Machine-learning estimates, not calculations

{"formula": "monoclinic HfO2", "sg": "#14", "case": "(Se_O–V_Hf) defect complex", "xc": "ML-estimated HSE06", "remark": "shallow levels aren't counted", "E(+2/0) - E_VBM [eV]": 2.42}